Estimated by a model fitted to DFT

Crystal  Method  Remark  Result
Ba(110) on ZnAl2O4(001) (spinel structure)  ML-r2SCAN+rVV10  this method failed a lab check: a work of adhesion's change between two substrates  work of separation (WoS) 1.46 J m⁻²
cubic NdSe(100)/rhombohedral PdCoO$_{2}$(0001)  ML-r2SCAN+rVV10  -  work of interfacial separation 3.83 J m⁻²
cubic LaRh$_{2}$(111)/kagome CoSn(0001)  ML-r2SCAN+rVV10  -  work of interfacial separation 3.41 J m⁻²
tetragonal AgLaOS(001)/cubic CsPbCl$_{3}$(100)  ML-r2SCAN+rVV10  -  work of interfacial separation 0.85 J m⁻²
orthorhombic Pd$_{3}$B(010)/fluorite-type NiSi$_{2}$(111)  ML-r2SCAN+rVV10  -  work of interfacial separation 3.07 J m⁻²
cubic CsAu(110)/cubic Ge(100)  ML-r2SCAN+rVV10  -  work of interfacial separation 1.14 J m⁻²
RuAl(110)/ZrN(110) (rock salt type) interface  ML-r2SCAN+rVV10  this method has passed no lab check, and failed one on pairs that react  work of separation (WoS) 3.55 J m⁻²
TiN(001) on B-ended MoB2(0001) (rhombohedral MoB2 structure)  ML-r2SCAN+rVV10  this method has passed no lab check, and failed one on pairs that react  work of separation (WoS) 2.24 J m⁻²
trigonal SrZn$_{2}$P$_{2}$(0001)/hexagonal CaIn$_{2}$P$_{2}$(0001)  ML-r2SCAN+rVV10  -  work of interfacial separation 1.32 J m⁻²
cubic ThN(100)/orthorhombic Y$_{3}$TaO$_{7}$(100)  ML-r2SCAN+rVV10  this method failed a lab check: work of separation  work of interfacial separation 1.65 J m⁻²
cubic FeCo(110)/trigonal SrZn$_{2}$P$_{2}$(0001)  ML-r2SCAN+rVV10  this method failed a lab check: work of separation  work of interfacial separation 2.33 J m⁻²
cubic LaPt$_{2}$(111)/CsCl-type TbZn(111)  ML-r2SCAN+rVV10  -  work of interfacial separation 3.09 J m⁻²
AuCu3-type TmIn$_{3}$(110)/orthorhombic FeAl$_{6}$(100)  ML-r2SCAN+rVV10  -  work of interfacial separation 1.96 J m⁻²
rutile CoF$_{2}$(101)/rhombohedral MoS$_{2}$(0001)  ML-r2SCAN+rVV10  -  work of interfacial separation 0.33 J m⁻²
Fd-3m ZnAl2O4(111) on P3121 GeO2(10-10)  ML-r2SCAN+rVV10  -  work of interfacial separation 2.39 J m⁻²
Fd-3m LaNi2(100) on P63mc AlN(10-10)  ML-r2SCAN+rVV10  this method failed a lab check: work of separation  work of interfacial separation 2.41 J m⁻²
tetragonal ZrH$_{2}$(112)/rhombohedral PdCoO$_{2}$(01-12)  ML-r2SCAN+rVV10  -  work of interfacial separation 2.7 J m⁻²
Pnma PdSi(111) on P63/mmc Er(0001)  ML-r2SCAN+rVV10  -  work of interfacial separation 3.52 J m⁻²
Pm-3m TiRe(110) on Pmc21 AlGaN2(100) [wurtzite (11-20)]  ML-r2SCAN+rVV10  this method failed a lab check: work of separation  work of interfacial separation 3.13 J m⁻²
cubic LaS(100)/orthorhombic Na$_{2}$PtO$_{2}$(010)  ML-r2SCAN+rVV10  this method failed a lab check: work of separation  work of interfacial separation 1.01 J m⁻²
tetragonal WB(001)/C15 LuIr$_{2}$(110)  ML-r2SCAN+rVV10  -  work of interfacial separation 4.42 J m⁻²
Ag(001)/TiO$_{2}$(110) (rutile structure) interface  ML-r2SCAN+rVV10  this method failed a lab check: a work of adhesion's change between two substrates  work of separation (WoS) 1.07 J m⁻²
fluorite-type PtIn$_{2}$(111)/rhombohedral Ti$_{2}$O$_{3}$(0001)  ML-r2SCAN+rVV10  -  work of interfacial separation 1.67 J m⁻²
P63/mmc Co(10-11) on Fm-3m CoSi2(111)  ML-r2SCAN+rVV10  -  work of interfacial separation 3.92 J m⁻²
δ-Ni$_{2}$Si(100)/tetragonal Zr$_{3}$GeO$_{8}$(001)  ML-r2SCAN+rVV10  this method failed a lab check: work of separation  work of interfacial separation 1.67 J m⁻²
monoclinic Lu$_{2}$WO$_{6}$(100)/ferroelectric orthorhombic ZrO$_{2}$(210)  ML-r2SCAN+rVV10  -  work of interfacial separation 1.88 J m⁻²
CsCl-type HoHg(111)/monoclinic NbAs$_{2}$(20-1)  ML-r2SCAN+rVV10  -  work of interfacial separation 2.56 J m⁻²
tetragonal TaO$_{2}$(110)/orthorhombic BiF$_{3}$(100)  ML-r2SCAN+rVV10  this method failed a lab check: work of separation  work of interfacial separation 1.54 J m⁻²
CuZn(110)/TaSi$_{2}$(10−11) (C40 type) interface  ML-r2SCAN+rVV10  this method has passed no lab check, and failed one on pairs that react  work of separation (WoS) 2.8 J m⁻²
Pm-3m LaCd(110) on I-42d AgGaS2(101)  ML-r2SCAN+rVV10  this method failed a lab check: work of separation  work of interfacial separation 1.82 J m⁻²
P-3m1 PtTe2(0001) on P-3m1 CaO2H2(0001)  ML-r2SCAN+rVV10  this method failed a lab check: work of separation  work of interfacial separation 0.25 J m⁻²
B2 HoMg(110)/hexagonal Nb$_{2}$GaC(0001)  ML-r2SCAN+rVV10  -  work of interfacial separation 3.2 J m⁻²